Estimated by a model fitted to DFT

Within ML-predicted r2SCAN+rVV10, Pd(111) (Fm-3m)/Sr$_{2}$PdO$_{3}$(001) (Immm) (remark: this method failed a lab check: work of separation) is found to have a work of separation (WoS) of 1.02 J m-2.

Be$_{2}$C(111) (Fm-3m)/Mg$_{2}$Ge(110) (Fm-3m) was studied in ML-predicted r2SCAN+rVV10, where its work of separation (WoS) equals 0.53 J m-2.

Fm-3m PbSe(100) on I4/mmm Ba2SnO4(001) was studied in ML-predicted r2SCAN+rVV10, where its work of separation (WoS) equals 0.89 J m-2.

Fm-3m LaMg3(110) on I4/mcm Fe2B(001) was studied in ML-predicted r2SCAN+rVV10, where its work of separation (WoS) equals 2.69 J m-2.

Within ML-predicted r2SCAN+rVV10, PtGeSe(010) (Pca2$_{1}$)/Cu$_{2}$CdSnTe$_{4}$(001) (I-42m) is found to have a work of separation (WoS) of 0.76 J m-2.

a Sn(100)/NaTaO$_{3}$(120) stack was studied in ML-predicted r2SCAN+rVV10 (remark: this method failed a lab check: a work of adhesion's change between two substrates), where its interfacial cleavage energy equals 0.45 J m-2.

Within ML-predicted r2SCAN+rVV10, TiSi$_{2}$(010) (Cmcm)/Ca$_{2}$Ge(001) (Pnma) (remark: this method failed a lab check: work of separation) is found to have a work of separation (WoS) of 1.6 J m-2.

CsGeI$_{3}$(11-20) (R3m)/MgS(100) (Fm-3m) was studied in ML-predicted r2SCAN+rVV10, where its work of separation (WoS) equals 0.2 J m-2.

Within ML-predicted r2SCAN+rVV10, Cmcm Fe3Al2Si4(001) on P63mc ZnS(10-10) [4H polytype] (remark: this method failed a lab check: work of separation) is found to have a work of separation (WoS) of 1.55 J m-2.

Within ML-predicted r2SCAN+rVV10, WC(10-10) (P-6m2)/AlInAs$_{2}$(112) (P-4m2) [zincblende (110)] (remark: this method failed a lab check: work of separation) is found to have a work of separation (WoS) of 1.72 J m-2.

BaAg$_{2}$(011) (Imma)/CoSn(0001) (P6/mmm) was studied in ML-predicted r2SCAN+rVV10, where its work of separation (WoS) equals 1.84 J m-2.

InSe(0001) (R3m)/RbSmO$_{2}$(10-11) (R-3m) was studied in ML-predicted r2SCAN+rVV10, where its work of separation (WoS) equals 0.27 J m-2.